CrMoTe4 (Pmmn) / ML-r²SCAN+rVV10 / E(lowest non-FM order) − E(FM) -24 meV per magnetic atom
Y2V2Ge2C (I4/mmm) / ML-r2SCAN / DOS at E_F with SOC 0.465 per eV per atom
Er3NiGaS7 (P63) / ML-r²SCAN+rVV10 (remark: 4f levels left out) / predicted fundamental gap including spin–orbit effects 1.44 eV
KTa5S13 (Pbcm) / ML-r2SCAN / predicted E_g^dir 1.20 eV
Cs2AgAmBr6 (Fm-3m) / ML-r²SCAN+rVV10 shifted to the HSE06 gap / Abbe value 13.3
Ag3TeAuSe2 (Pmm2) / ML-r2SCAN / predicted fundamental gap including spin–orbit effects 0.00 eV
Hg2MgS3 (Cc) / ML-r²SCAN+SOC / energy separation of the spin-split valence bands 1.02 meV
BaSrAgC (F-43m) / ML-r2SCAN / α_s (opaque sample) 56.9 %
Sn12Sb4Se9I9 (P1) / ML-r²SCAN+rVV10 / cohesive energy of the solid 3.01 eV per atom
Ag2MgSnS4 (Pmn21) / ML-r2SCAN / Fröhlich α (electrons) 0.47
MgCdF4 (Pbcn) / ML-HSE06 / electronic zero-frequency reflectivity R(0) 0.0372
NdB3N2O3 (Ia-3) / ML-r2SCAN (remark: 4f levels left out) / electronic band gap at the r2SCAN level without SOC 4.35 eV
KRb2RhBr6 (R-3) / ML-r²SCAN+rVV10 / cohesive energy of the solid 3.10 eV per atom
Te8H7KO2S (P21/c) / ML-HSE06 / predicted E_g^dir 1.29 eV
CoGe2Te2 (C2/c) / ML-r²SCAN+rVV10 / ω_p,max 2.65 eV
Hg3BeS4 (P-43m), P_Be defect / ML-r²SCAN+rVV10 with HSE06 band edges (remark: further charges may be stable) / E_CBM - E(0/1+) 0.00 eV
BaAg2VSe3S (P1) / ML-r²SCAN+rVV10 / glass limit of κ_lat 0.422 W m-1 K-1
Cu2CrTe4 (P-42m) / ML-r²SCAN+rVV10 / volume-normalized absorption cross section of a small nanosphere in water (700–1350 nm) 6.38 μm²/μm³
La3In (Pm-3m) / ML-r2SCAN / ε_2^inter(0.5 eV) 56
Ge2P2S6 (R-3) / ML-r²SCAN+rVV10 / ρ 2.92 g/cc
BaAg2SiSe2S2 (Fmm2) / ML-r²SCAN+rVV10 shifted to the HSE06 gap / n(589 nm) 2.61
Ru2InSb5 (P21/c) / ML-r2SCAN / avg. Im ε_inter for λ from 800 to 2500 nm 14.0
Mg4Zn4SeSO6 (R3m) / ML-DD-r²SCANH with spin-orbit coupling / DD-r2SCANH minimum direct gap minus fundamental gap 0.002 eV
a-Se42Ge33Sb25 / ML-r²SCAN+rVV10 (remark: a learned potential made the glass) / average bond length 2.575 Å
IrPdPt2 (P4/mmm) / ML-r2SCAN / ρ 19.1 g/cc
AsLa4Co2 (P-1) / ML-r2SCAN / min. plasma freq. 1.25 eV
Cm AlGa3N4(010) [wurtzite (11-20)] on F-43m CdTe(110) / ML-r²SCAN+rVV10 with HSE06 band edges / conduction band discontinuity ΔE_c (positive if higher in the film) 1.29 eV
Rh4ReGe5 (P4/mmm) / ML-r2SCAN / position of the reflectivity dip 553 nm
Ti6PdGe2 (P-62m) / ML-r2SCAN / reflectance at the dip minimum 45.7 %
Zr2PdN (Cmcm) / ML-r2SCAN / cohesive energy of the solid 6.35 eV per atom
CsK2NbO4 (I-42m), Cs_K defect, growth conditions giving the lowest defect formation energy / ML-r²SCAN with HSE06 band edges (remark: further charges may be stable) / energy of formation for net charge -1 with the electron chemical potential at the VBM 5.83 eV
Cr4Si (P-3) / ML-r2SCAN / spontaneous magnetization 0.010 T